At the ML-r2SCAN+U level, the zinc nickel iridium oxide ZnNi2IrO6 (space group R3) shows an average electron effective mass of 2.26 m0.